Estimated by a model fitted to DFT

At the estimated r2SCAN level, interstitial Si in the +2 charge state in In2O3 [Ia-3] (bixbyite) shows a long-range migration barrier of 1.6 eV.

At the ML-predicted r2SCAN level, Ni substituting Zn and migrating via a Zn vacancy with charge 0 in ZnO (wurtzite) shows a long-range migration barrier of 1.28 eV.

According to ML-estimated HSE06, Y interstitial carrying total charge +1 in 4H-SiC has an energy barrier for diffusion (excluding formation) of 2.28 eV.

According to ML-estimated HSE06, the +2 state of vacancy-mediated Co_Si (V_Si partner) in Si [Fd-3m] (diamond-cubic) has a migration enthalpy of 1.52 eV.

At the estimated r2SCAN level, Al(Zn) diffusing via V(Zn) in charge state -1 in zinc-blende ZnS shows a rate-limiting migration barrier of 1.63 eV.

According to ML-r2SCAN, Ta in interstitial configuration [+5] in LaAlO3 [R-3c] (rhombohedral) has a migration barrier of 3.49 eV.

According to ML-HSE06, mobile interstitial Br with charge -1 in fluorite CaF2 has a migration energy of 0.72 eV.

At the surrogate r2SCAN level, interstitially diffusing Te in charge state +2 in SrTiO3 [I4/mcm] (tetragonal) shows an energy barrier for diffusion (excluding formation) of 1.24 eV.

At the ML-predicted r2SCAN level, Ga_Ag–V_Ag pair in Ag [Fm-3m] (fcc) shows a kinetic barrier to long-range diffusion of 0.56 eV.

At the surrogate r2SCAN level, Au migration by the interstitial mechanism in ZrO2 [P42/nmc] (tetragonal, charge +3) shows a migration barrier of 2.3 eV.

At the ML-HSE06 level, the +1 state of interstitial Cl atoms in MgO (rock-salt) shows a migration barrier of 1.43 eV.

At the surrogate r2SCAN level, Sn on interstitial sites with charge 0 in LiTaO3 [R3c] (rhombohedral) shows a diffusion barrier of 1.06 eV.

At the ML-predicted r2SCAN level, C migration by the interstitial mechanism in GaSb [F-43m] (zinc-blende, charge -2) shows a migration barrier of 0.74 eV.

At the surrogate DFT-r2SCAN level, vanadium migration by the interstitial mechanism in SiGe [F-43m] (ordered zinc-blende, charge 0) shows a migration barrier of 1.45 eV.

At the ML-r2SCAN level, Mn atom at an interstitial site in charge state +3 in Al2O3 (θ-phase) shows a migration barrier of 0.97 eV.

At the ML-predicted r2SCAN level, Hf interstitial in the +4 charge state in YOF (rhombohedral) shows a migration enthalpy of 2.14 eV.

According to ML-r2SCAN, Ge migration by the interstitial mechanism in BN [F-43m] (zinc-blende, charge +2) has a migration enthalpy of 2.78 eV.

At the ML-estimated r2SCAN level, La atom at an interstitial site carrying total charge +3 in Y3Al5O12 (garnet) shows a rate-limiting migration barrier of 1.63 eV.

According to estimated r2SCAN, mobile interstitial Ru in the +1 charge state in HfO2 (polar orthorhombic) has a long-range migration barrier of 2.5 eV.

According to ML-estimated r2SCAN, interstitially diffusing I [-1] in WS2 (bulk 2H) has a hopping barrier for long-range diffusion of 1.06 eV.

At the ML-predicted r2SCAN level, interstitial I in charge state +1 in wurtzite AlN shows an energy barrier for diffusion (excluding formation) of 1.51 eV.

At the ML-estimated r2SCAN level, Zr_Au + V_Au complex in Au (fcc) shows a long-range migration barrier of 0.95 eV.

At the ML-predicted r2SCAN level, Pt on interstitial sites in charge state +1 in HfSiO4 (zircon-type) shows a kinetic barrier to long-range diffusion of 0.84 eV.

At the ML-predicted r2SCAN level, B_Ni bound to a nearest-neighbour Ni vacancy in Ni (fcc) shows a kinetic barrier to long-range diffusion of 1.08 eV.

At the ML-predicted r2SCAN level, interstitial Zr diffusion in C [Fd-3m] (diamond-cubic, charge +2) shows a migration barrier of 2.43 eV.

According to ML-predicted r2SCAN, interstitial Sb [-1] in zinc-blende GaP has a migration barrier of 0.89 eV.

According to ML-predicted r2SCAN, substitutional Te on the N sublattice diffusing with a N vacancy carrying total charge +2 in Si3N4 [P63/m] (β-phase) has a migration barrier of 4.97 eV.

According to ML-predicted r2SCAN, migration of interstitial S in SnO [P4/nmm] (tetragonal, charge 0) has a kinetic barrier to long-range diffusion of 0.83 eV.

According to ML-estimated r2SCAN, Ga_int^+1 in zircon, ZrSiO4 has a migration enthalpy of 0.49 eV.

At the ML-HSE06 level, S substituting F and migrating via a F vacancy with charge -2 in orthorhombic YF3 shows a diffusion barrier of 2.09 eV.

At the ML-estimated r2SCAN level, Sb_i, q = +3 in MoS2 [P63/mmc] (bulk 2H) shows a hopping barrier for long-range diffusion of 1.47 eV.

At the estimated r2SCAN level, mobile interstitial S carrying total charge +1 in CdTe [F-43m] (zinc-blende) shows a migration enthalpy of 0.58 eV.